Surrogate-model predictions

{"compound": "wurtzite AlN", "space_group": "P63mc", "system": "Cl on N's site next to Ti on Al's site", "method": "ML-predicted DFT-HSE06", "complex binding energy for Cl_N^0 + Ti_Al^0 -> (Cl_N–Ti_Al)^0 (energy released on pairing) [eV]": 1.46}
{"compound": "monoclinic ZrO2", "system": "pair made of vanadium at an interstitial site and a substitutional Mg impurity at the Zr site", "method": "ML-DFT-HSE06", "complex binding energy for neutral defects (energy released on pairing) [eV]": 6.18}
{"compound": "rhombohedral LaAlO3", "space_group": "R-3c", "system": "pair made of a substitutional P impurity at the Al site and a substitutional Mg impurity at the Al site", "method": "estimated DFT-HSE06", "complex binding energy for Mg_Al^-1 + P_Al^0 -> (Mg_Al–P_Al)^-1 (energy released on pairing) [eV]": 0.19}
{"compound": "SiC", "space_group": "F-43m", "system": "Cl migration by the interstitial mechanism, 3C, charge +3", "method": "estimated DFT-HSE06", "migration barrier [eV]": 2.76}
{"compound": "corundum (Al2O3)", "system": "pair made of F at an interstitial site and a substitutional Cl impurity at the O site", "method": "ML-DFT-HSE06", "complex binding energy for Cl_O^+1 + F_i^0 -> (Cl_O–F_i)^+1 (energy released on pairing) [eV]": 0.59}
{"compound": "monoclinic HfO2", "system": "pair made of H at an interstitial site and Co at an interstitial site", "method": "estimated DFT-HSE06", "complex binding energy for Co_i^+1 + H_i^-1 -> (Co_i–H_i)^0 (energy released on pairing) [eV]": 0.74}
{"compound": "zinc-blende GaSb", "system": "Ta_i migration, 1+ charge state", "method": "ML-predicted DFT-r2SCAN", "migration barrier [eV]": 1.23}
{"compound": "Ge-I", "system": "pair made of N at an interstitial site and Mn at an interstitial site", "method": "ML-predicted DFT-HSE06", "complex binding energy for neutral defects (energy released on pairing) [eV]": 1.9}
{"compound": "rutile SnO2", "space_group": "P42/mnm", "system": "Re on Sn's site next to Sn on O's site", "method": "ML-estimated DFT-HSE06", "complex binding energy for Re_Sn^+2 + Sn_O^+1 -> (Re_Sn–Sn_O)^+3 (energy released on pairing) [eV]": 0.92}
{"compound": "Cu2O", "space_group": "Pn-3m", "system": "B migration by the interstitial mechanism, cuprite, charge +3", "method": "surrogate DFT-r2SCAN", "migration barrier [eV]": 1}
{"compound": "bixbyite Y2O3", "system": "diffusion of O-site As via O vacancies, 1- charge state", "method": "ML-DFT-r2SCAN", "migration barrier [eV]": 2.89}
{"compound": "bcc W", "system": "diffusion of W-site Cd via W vacancies", "method": "ML-DFT-r2SCAN", "migration barrier [eV]": 2.08}
{"compound": "α-SnO", "space_group": "P4/nmm", "system": "Ga on Sn's site next to interstitial Li", "method": "ML-predicted DFT-HSE06", "complex binding energy for EF = Ev + Eg/2 (energy released on pairing) [eV]": 0.42}
{"compound": "β-Ga2O3", "space_group": "C2/m", "system": "N on O's site next to Y on Ga's site", "method": "estimated DFT-HSE06", "complex binding energy for neutral defects (energy released on pairing) [eV]": -0.44}
{"compound": "wurtzite GaN", "system": "pair made of Be at an interstitial site and a substitutional Ti impurity at the Ga site", "method": "surrogate DFT-HSE06", "complex binding energy for Ti_Ga^0 + Be_i^+2 + e⁻ -> (Ti_Ga–Be_i)^+1 (energy released on pairing) [eV]": 0.68}
{"compound": "α-quartz SiO2", "space_group": "P3221", "system": "pair made of a Si monovacancy and a substitutional Zn impurity at the Si site", "method": "ML-estimated DFT-HSE06", "remark": "shallow levels aren't counted", "(-4/-6) transition level above the valence band [eV]": 6.17}
{"compound": "HfSiO4", "space_group": "I41/amd", "system": "Mn migration by the interstitial mechanism, zircon-type, charge 0", "method": "surrogate DFT-HSE06", "migration barrier [eV]": 0.56}
{"compound": "C54 TiSi2", "system": "O_i migration", "method": "ML-predicted DFT-r2SCAN", "migration barrier [eV]": 1.05}
{"compound": "zinc-blende GaAs", "space_group": "F-43m", "system": "interstitial F next to interstitial N", "method": "ML-DFT-HSE06", "remark": "shallow levels aren't counted", "(-1/-2) double acceptor level above the valence band [eV]": 1.11}
{"compound": "sphalerite (ZnS)", "system": "pair made of Na at an interstitial site and a substitutional Fe impurity at the Zn site", "method": "ML-predicted DFT-HSE06", "complex binding energy for Fe_Zn^+1 + Na_i^+1 -> (Fe_Zn–Na_i)^+2 (energy released on pairing) [eV]": -0.3}
{"compound": "HfZrO4", "space_group": "Pc", "system": "Re on Zr's site next to Y on Zr's site, an ordered alloy", "method": "estimated DFT-HSE06", "remark": "shallow levels aren't counted", "(-2/-3) triple acceptor level below the conduction band [eV]": 0.58}
{"compound": "ZnO", "space_group": "P63mc", "system": "Cu migration by the interstitial mechanism, wurtzite, charge +2", "method": "estimated DFT-r2SCAN", "migration barrier [eV]": 0.53}
{"compound": "InGaZnO4", "space_group": "P2/m", "system": "pair made of a Zn-on-Ga antisite defect and an In-on-O antisite defect, atomically ordered alloy", "method": "ML-predicted DFT-HSE06", "complex binding energy for neutral defects (energy released on pairing) [eV]": 2.91}
{"compound": "CaF2", "space_group": "Fm-3m", "system": "pair made of a substitutional Lu impurity at the Ca site and a substitutional B impurity at the Ca site", "method": "surrogate DFT-HSE06", "remark": "shallow levels aren't counted", "(-1/-2) double acceptor level above the valence band [eV]": 8.9}